Rough figures, taken from calculations and perturbed at random

According to approximate HSE06 hybrid DFT, the Si–As complex ($\mathrm{Si_{Ga}}$–$\mathrm{As_{N}}$) in hexagonal GaN has a binding energy (positive if they attract) (Fermi level at the conduction band's bottom) of -0.28 eV.